Estimates for ideal, clean interfaces

estimated r²SCAN+rVV10 predicts that Pm-3m LaCd(111) on P63/mmc Tc(10-11) has a work of separation of 3.2 J/m².
estimated r²SCAN+rVV10 predicts that P42/mnm MoO2(101) on Ibam V6Si5(010) has a work of separation of 2.7 J/m².
estimated r²SCAN+rVV10 predicts that MnPt(001) on NaErS2(10-14) (remark: this method failed a lab check: work of separation) has a work of separation of 1.8 J/m².
estimated r²SCAN+rVV10 predicts that La(111) on MgF2(100) (rutile structure) (remark: this method failed a lab check: a work of adhesion's change between two substrates) has a work of separation of 0.6 J/m².
estimated r²SCAN+rVV10 gives Na(100) on Ag2SeO4(001) (remark: this method failed a lab check: work of separation) a work of separation of 1.4 J/m².
estimated r²SCAN+rVV10 gives MgAu(110) on TiO2(110) [P42/mnm] (remark: this method failed a lab check: work of separation) a work of separation of 1.2 J/m².
estimated r²SCAN+rVV10 predicts that Ta2Se(001) on MgTe2(100) (remark: this method failed a lab check: work of separation) has a work of separation of 0.3 J/m².
estimated r²SCAN+rVV10 gives VNi3(112) on TiAl3(101) a work of separation of 4.1 J/m².
estimated r²SCAN+rVV10 predicts that the interface between Al(111) and Si-terminated W5Si3-type Mo5Si3(110) (remark: this method has passed no lab check, and failed one on pairs that react) has a work of separation of 2.1 J/m².
estimated r²SCAN+rVV10 predicts that Pt(110) on cubic GaN(110) (remark: this method failed a lab check: work of separation) has a work of separation of 2.6 J/m².
estimated r²SCAN+rVV10 gives Pm-3m CoAl(110) on Ia-3 Pr2O3(110) (remark: this method failed a lab check: work of separation) a work of separation of 1.6 J/m².
estimated r²SCAN+rVV10 predicts that AcH2(111) on Cu2SnTe3(101) has a work of separation of 1.4 J/m².
estimated r²SCAN+rVV10 predicts that LaPb3(111) on LaOF(101) (remark: this method failed a lab check: work of separation) has a work of separation of 0.8 J/m².
estimated r²SCAN+rVV10 gives Pnma PdGe(011) on P-421c Pd4S(110) a work of separation of 3.1 J/m².
estimated r²SCAN+rVV10 gives TiGe2(111) on LaNbO4(110) (remark: this method failed a lab check: work of separation) a work of separation of 0.7 J/m².
estimated r²SCAN+rVV10 gives PdSi(101) on Co2MnAl(111) a work of separation of 3.8 J/m².